ML estimates for known or invented materials

## Gd6AlSn2SbS14 (P63)
ML-DFT (r2SCAN) results
electron effective mass: 3.4 m_e

## Al3 Pt1 Sb1 Si1 V21 (P$\bar{4}$2m)
ML-DFT (PBEsol) results
room-temperature resistivity: 167 micro-ohm cm

## Ni4 Ti1 Zn3 (Pmma)
ML-r2SCAN, quasi-harmonic to first order results
r2SCAN-calculated average linear thermal expansivity at T = 300 K: 12.7 ppm/°C

## Ba2 Fe1 O6 Sb1 (I4/mmm)
ML-r2SCAN+U and HSE06 results
static ε$_r$: 23.6

## cubic Li$_2$Se(111)/monoclinic NdPO$_4$(001)
ML-r2SCAN+rVV10 with HSE06 band edges results
remark: 4f levels left out
valence band offset ΔE$_v$ (positive if lower in NdPO$_4$): 3.13 eV

## tetragonal Pb$_2$ZrTiO$_6$(110) [perovskite (100)]/orthorhombic Bi$_2$GeO$_5$(100)
ML-r2SCAN+rVV10 with HSE06 band edges results
valence band offset ΔE$_v$ (positive if lower in Bi$_2$GeO$_5$): 1.00 eV

## Ba7 Hf8 O24 Sr1 (I4mm)
ML-hybrid DFT (HSE06) results
remark: without LO-TO splitting
top zone-centre optical mode: 814 cm^-1

## Bi2 O4 Sr1 (Fd$\bar{3}$m)
ML-DFT (r2SCAN) results
static ε$_r$: 24.0

## Al3 Be4 In2 Ti1 (P1)
ML-DFT (r2SCAN) results
enthalpy of formation: -0.02 eV/atom

## Ag3 Bi2 Ge2 Sn1 Te8 (R$\bar{3}$)
ML-r2SCAN+rVV10 results
B$_0$: 44.6 GPa

## CuGa$_2$/GaSb(110) contact
ML-r2SCAN with HSE06 band edges results
remark: this method failed a lab check
barrier height Φ$_{Bn}$: 0.46 eV

## Y$_3$Au$_2$/InAlAs$_2$(110) contact
ML-r2SCAN with HSE06 band edges results
remark: this method failed a lab check
barrier height Φ$_{Bn}$: 0.33 eV

## GeS2 (P42/nmc), C on S's site, in the growth that favours it most
ML-r2SCAN+rVV10 with HSE06 band edges results
remark: further charges may be stable
defect formation energy E^f for a mid-gap Fermi level: 3.10 eV

## Si$_{0.5}$Zr$_{0.18}$Al$_{0.18}$B$_{0.14}$O$_{0.845}$N$_{0.664}$ glass
ML-DFT (r2SCAN) results
remark: a learned potential made the glass
low-frequency dielectric constant: 9.3

## Ag2 Cu2 P1 Sb3 Te4 (P$\bar{6}$m2)
ML-r2SCAN+rVV10 results
enthalpy of formation: 0.03 eV/atom

## Ag$_{50}$Ge$_{14}$Te$_{36}$ glass
ML-r2SCAN with HSE06's shift results
remark: a learned potential made the glass; this method failed a lab check
estimated E$_{Tauc}$: 0.80 eV